Estimates, from a fitted model

For each compound: ML-estimated volume per atom [Å³ per atom]; ML-estimated enthalpy of formation ΔH_f [eV atom⁻¹]; ML-estimated Hill shear modulus [GPa]; ML-estimated thermal conductivity [W/(m K)]
Na2HfCdS4, 21.2, -1.44, 25, 1.40
Sr3Cs6As6H20O22, 15.17, -1.48, 11, 0.79
Gd3InN7, 13.55, -0.84, 68, 4.42
Pd2Se3 (R-3m), 20.9, -0.29, 18, 5.1
Ir-Ag compound Ir0.2Ag0.8, 16.39, 0.17, 41, 54
H5BrO5, 10.51, -0.49, 9, 1.31
ErIr3S2, 16.78, -0.77, 62, 10.6
calcium zinc lead oxide (Ca3Zn0.7Pb0.3O), 22.7, -1.52, 33, 4.99
potassium cobalt iodide (K3CoI5) (Pnma), 40.3, -1.23, 5.5, 0.75
europium magnesium nitride (EuMg2N2) (P-3m1), 14.24, -1.05, 76, 8.8
potassium lead chloride (K2PbCl6), 28.7, -1.51, 6.2, 0.80
Fe10H13I, 8.48, -0.05, 44, 8.5
Ca1.03Mg0.1035Mn0.84Fe0.015Sn0.0115C2O6, 11.08, -2.19, 41, 3.79
rubidium thallium bromide (Rb3TlBr6), 38.5, -1.46, 5.4, 0.405
terbium iridium iodide (Tb6IrI10), 37.2, -1.45, 11, 0.58
HC5SBrY3Cl, 17.13, -1.06, 25, 2.34